Calculated results with some random noise added

HfO2 [Pca21], Mg on Hf's site next to Sr on Hf's site | approximate DFT-HSE06 (remark: the host may rearrange around Mg_Hf–Sr_Hf(0); the host may rearrange around Mg_Hf(+1); the host may rearrange around Sr_Hf(+2)) | binding energy (positive if they attract) (Fermi level at the host's own trapped hole's level) 0.56 eV
θ-Al2O3, pair made of a N-for-O substitution and a N-for-O substitution (N_O–N_O) | approximate DFT-HSE06 | transition level above valence band (+2/0) 1.68 eV